Estimated by a model fitted to DFT

According to ML-HSE, a v_Hf-K_i pair in monoclinic hafnium oxide in #14 (remark: shallow levels aren't counted) has an E_c − ε(−/3−) of 3.78 eV.

At the ML-predicted HSE level, an As_Si-Te_Si pair in 4H-silicon carbide shows an E_b for (As_Si–Te_Si)^0 formed from As_Si^+ + Te_Si^0 + e⁻ (positive = bound) of 0.21 eV.